However they are worded, all statements below give machine-learned estimates of the named method's results, not calculations or measurements. Some random noise has been added.

For substitutional C sitting between the Cu film and the Si (110) surface (remark: an idealized interface), the estimated r2SCAN interfacial segregation energy is -0.5 eV.
Within estimated r2SCAN, the segregation energy (minimum dopant energy over interface sites minus its energy within the semiconductor) for one Ti atom in an interstitial position at the boundary between Si (110) and a film of VPt₂ (remark: an idealized interface) comes to -2.9 eV.
The entry for the TiAl₃ (D022)/Si (111) interface with the Sb-on-Si substitution (remark: an idealized interface) records the estimated r2SCAN best-site segregation energy (interface minus semiconductor interior) as about -1.1 eV.
With exchange and correlation described by estimated r2SCAN, the segregation energy (minimum dopant energy over interface sites minus its energy within the semiconductor) for substitutional Bi on the Ge site in the interfacial region of Hf₅Ge₃ (Mn5Si3 type)/Ge (111) (remark: an idealized interface) is -1.48 eV.
The short answer is that the estimated r2SCAN dopant segregation energy (best interface site relative to the semiconductor interior, negative if the interface is preferred) for Zn on the Si sublattice at the boundary between SiGe (110) and a film of CoSi (FeSi type) (remark: an idealized interface) is -1.2 eV.
The estimated r2SCAN data give the segregation energy (minimum dopant energy over interface sites minus its energy within the semiconductor) for interstitial Mo at the junction of Ag and Ge (110) (remark: an idealized interface) as about -1.27 eV.
When a single Nb interstitial at the junction of Pt₂Ge and Ge (001) (remark: an idealized interface) is treated with estimated r2SCAN, the dopant segregation energy (best interface site relative to the semiconductor interior, negative if the interface is preferred) is -2.52 eV.
